Neural-network predictions for known or invented materials (not first-principles results).

RbBaO2 in R-3m
functional: ML-hybrid DFT (HSE06)
bandgap calculated with spin–orbit coupling (SOC): 2.83 eV

Ag24BiSb7O24 in Imm2
functional: ML-r2SCAN+rVV10
bandgap calculated with spin–orbit coupling (SOC): 0.97 eV

CaRu2TeO8 in Cmmm
functional: ML-DFT (r2SCAN)
bandgap calculated with spin–orbit coupling (SOC): 0.06 eV

NaZnSbO4 in I-4
functional: ML-hybrid DFT (HSE06)
bandgap calculated with spin–orbit coupling (SOC): 3.84 eV

Sc3CoAl3Ge2 in P-62m
functional: ML-DFT (r2SCAN)
bandgap calculated with spin–orbit coupling (SOC): 0.00 eV

Ba24UMo7O48 in P-1
functional: ML-hybrid DFT (HSE06)
bandgap calculated with spin–orbit coupling (SOC): 2.97 eV

BeZn2Cu3P6O21 in I-4
functional: ML-HSEsol
bandgap calculated with spin–orbit coupling (SOC): 3.94 eV

NaFeSiGeBi15 in P21
functional: ML-hybrid DFT (HSE06)
bandgap calculated with spin–orbit coupling (SOC): 0.02 eV

Cu2In2SiS6 in Cc
functional: ML-hybrid DFT (HSE06)
bandgap calculated with spin–orbit coupling (SOC): 1.77 eV

K5TlI6 in C2/m
functional: ML-r2SCAN+rVV10
bandgap calculated with spin–orbit coupling (SOC): 3.76 eV

Zn3Ir2Pd6Pt4 in C2/c
functional: ML-DFT (r2SCAN)
bandgap calculated with spin–orbit coupling (SOC): 0.00 eV

La3Au2Zn9 in Immm
functional: ML-DFT (r2SCAN)
bandgap calculated with spin–orbit coupling (SOC): 0.00 eV